These calculated values have been blurred a little, so none is exact

| compound | symmetry | case | method | remark | result |
|---|---|---|---|---|---|
| GaN | #186 | interstitial Ge diffusion, wurtzite, q = +4 | approximate HSE | In r2SCAN a form with the displaced host atom further from the guest, or the host further rearranged, lies up to 0.5 eV below the lowest compact form | migration barrier (within the (0 0 1) plane) 1.8 eV |
| Ge | #227 | interstitial Ta diffusion, diamond-cubic, q = +2, unpaired electrons: 3 | approximate r²SCAN | - | migration barrier (in all three dimensions) 1.26 eV |
| BeO | #186 | interstitial Pt diffusion, wurtzite, q = +2 | approximate r²SCAN | - | migration barrier (in all three dimensions) 1.43 eV |
| HfZrO4 | #7 | interstitial N diffusion, ordered ferroelectric, q = +3 | approximate HSE | - | migration barrier (along [1 -1 0]) 1 eV |
| BN | P63/mmc | Ge migration by the interstitial mechanism, hexagonal, charge +2 | approximate HSE | - | migration barrier (within the (0 0 1) plane) 0.2 eV |
| Pt | Fm-3m | Cr migration by the vacancy mechanism, fcc, on Pt's site, paired with a vacancy of Pt | approximate r²SCAN | In r2SCAN the guest polarises the host, so that the supercell has 14 Bohr magnetons at the lowest form, and 8 at the saddle | migration barrier (in all three dimensions) 1.15 eV |
| InGaAs2 | #115 | interstitial Na diffusion, ordered zinc-blende, q = +1 | approximate r²SCAN | - | migration barrier (within the (0 0 1) plane) 1.17 eV |
| La2O3 | #164 | interstitial Ar diffusion, hexagonal, q = 0 | approximate HSE | - | migration barrier (within the (0 0 1) plane) 0.73 eV |